Approximate values from a learned model for materials that may not exist (not first-principles results).

With ML-DFT-r2SCAN, we obtain for the (100) surface plane of LaCo₃O₆ in C2/c, No. 15 an ionization potential of 2.7 eV.